# Neural-network predictions for real and hypothetical materials (not simulated directly)

We ran ML-r²SCAN on the Mo5Si3/α-Ga2O3(0001) metal-semiconductor junction and found that its interfacial energy per unit area (γ_int) is 0.92 J m-2. We ran an ML model of a dielectric-dependent hybrid + spin-orbit coupling on the SrGeO3/LaScO3 heterojunction on K0.5Ag0.5TaO3(001) (remark: this method failed a lab check) and found that its electron barrier from SrGeO3 into LaScO3 is 3.94 eV. When a missing O atom (v_O) in CaCoTaO5 in #15 is calculated with ML-HSE06 (remark: further charges may be stable), the acceptor level (0/-1) above E_v is 2.91 eV. We ran ML-r²SCAN on Y2Ge in P-62m and found that its modulus of rigidity is 40.1 GPa.